All results below come from a machine-learned surrogate that estimates what the named method would give; none is a calculation or measurement. Some random noise has been added.

ML-estimated hybrid DFT (HSE06) puts the pairing energy (> 0 is attractive) for neutral defects for a complex of interstitial Hf and a Te-for-N substitution in alpha-gallium nitride at -0.5 eV.
For the E$_b$ (positive = bound) for neutral defects of the As-Zr pair (AsSe–ZrZn) in cubic ZnSe, ML-estimated hybrid DFT (HSE06) yields 2.8 eV.
Estimated binding energy (positive if they attract) (between neutral defects) for platinum in an interstitial position neighboring nitrogen in an interstitial position in zinc-blende ZnSe (F$\bar{4}$3m, No. 216) (ML-estimated hybrid DFT (HSE06)): 2.4 eV.
Checked the ML-estimated hybrid DFT (HSE06) binding energy of the complex (neutral pair from neutral constituents, energy released on pairing) for a defect pair of iron substituting for zinc and a manganese interstitial in zinc telluride (F-43m, No. 216) and got 1.8 eV.
Note that the ML-estimated hybrid DFT (HSE06) Eb (neutral pair from neutral constituents, > 0 is attractive) for a defect pair of a P dopant on a Te site and an Au dopant on a Cd site (PTe–AuCd) in CdTe is 0.20 eV.
With ML-estimated hybrid DFT (HSE06), the E$_b$ for neutral pair from neutral constituents (isolated defects minus complex) for a complex of a hydrogen-on-carbon substitution and a lithium interstitial defect in 4H-carborundum (P6$_3$mc) is about 2.5 eV.
For MoSe2 monolayer with Ca substituting for Mo sitting right next to Ga on the Mo sublattice, the association energy (energy released on pairing, with all species neutral) expected from ML-estimated hybrid DFT (HSE06) is 1.1 eV.
